| Compound | Symmetry | System | Functional | Result |
|---|---|---|---|---|
| AgCa2GaTe4 | P1 | temperature: 300 | ML-r²SCAN | r2SCAN-BTE orientationally averaged lattice thermal conductivity at room temperature in the isotopically pure limit 0.52 W/m-K |
| Ba8Ca3SnSb2As6 | P1, triclinic | 300 K | ML-r2SCAN+rVV10 | monoisotopic lattice thermal conductivity 0.81 W/m-K |
| La2SiSnPt2O8 | Cc | at 300 K | ML-r²SCAN | monoisotopic lattice thermal conductivity 2.04 W/m-K |
| Sr9Be3Bi6P2 | P21/c, monoclinic | temperature: 300 | ML-r2SCAN+rVV10 | r2SCAN-BTE orientationally averaged lattice thermal conductivity at room temperature in the isotopically pure limit 1.15 W/m-K |
| C7H9NO6S | P-1 | at 300 K | ML-r²SCAN | monoisotopic lattice thermal conductivity 1.52 W/m-K |
| CaAlGeN3 | P21, monoclinic | 300 K | ML-r²SCAN | monoisotopic lattice thermal conductivity 21.8 W/m-K |
| RaPTe3 | Cmmm, orthorhombic | temperature: 300 | ML-r²SCAN | r2SCAN-BTE orientationally averaged lattice thermal conductivity at room temperature in the isotopically pure limit 0.51 W/m-K |
| Ag2GeS3 | Imm2, orthorhombic | 300 K | ML-r²SCAN | monoisotopic lattice thermal conductivity 0.65 W/m-K |
| Li2LaLuFe2PH13 | P3, trigonal | temperature: 300 | ML-r²SCAN | r2SCAN-BTE orientationally averaged lattice thermal conductivity at room temperature in the isotopically pure limit 2.86 W/m-K |
| ZnBe3Se4 | P63mc, hexagonal | temperature: 300 | ML-r²SCAN | r2SCAN-BTE orientationally averaged lattice thermal conductivity at room temperature in the isotopically pure limit 28.8 W/m-K |
| Li6MgZn2PtO8 | P-3m1, trigonal | 300 K | ML-r²SCAN | monoisotopic lattice thermal conductivity 7.2 W/m-K |
| Li2TiCl6 | R-3 | - | ML-r2SCAN+rVV10 | r2SCAN-BTE orientationally averaged lattice thermal conductivity at room temperature in the isotopically pure limit 1.53 W/m-K |
| Th2ZrO6 | Immm, orthorhombic | - | ML-r²SCAN | r2SCAN-BTE orientationally averaged lattice thermal conductivity at room temperature in the isotopically pure limit 8.4 W/m-K |
| Ba2LaAlSe5 | Cmc21, orthorhombic | - | ML-r²SCAN | r2SCAN-BTE orientationally averaged lattice thermal conductivity at room temperature in the isotopically pure limit 1.45 W/m-K |
| Ca8Si7SnO24 | P212121, orthorhombic | 300 K | ML-r2SCAN+U | monoisotopic lattice thermal conductivity 1.60 W/m-K |
| K2Zn2InAlTe6 | P21 | temperature: 300 | ML-r²SCAN | r2SCAN-BTE orientationally averaged lattice thermal conductivity at room temperature in the isotopically pure limit 0.54 W/m-K |